We used a machine-learned model to estimate what the named method would give for every value below; these are not calculations or measurements. Some random noise has been added.

The short answer is that the surrogate DFT-HSE06 association energy (neutral pair from neutral constituents, isolated defects minus complex) for a Cd–B defect pair (Cd(Ge)–Bᵢ) in zinc-blende SiGe (ordered alloy phase) is about 1.7 eV.
The value we adopt for the surrogate DFT-r2SCAN segregation energy (energy change on moving the dopant from inside the semiconductor to its most stable interface site) of one Cr atom in an interstitial position at the plane of contact between TiSe (relaxed from COD 1538229) and Si (001) (remark: an idealized interface) is about -0.4 eV.
In this work, the segregation energy (final minus initial energy as the dopant leaves the semiconductor interior for the best interface site) for Be on the Ge sublattice at the Ni3Ge/Ge (111) interface (remark: an idealized interface) at the surrogate DFT-r2SCAN level is -1.0 eV.
The value we adopt for the surrogate DFT-HSE06 pair binding energy for neutral pair from neutral constituents (positive means attraction) of a scandium–cobalt defect pair (Scᵢ–Co_{Si}) in Si is 2.16 eV.
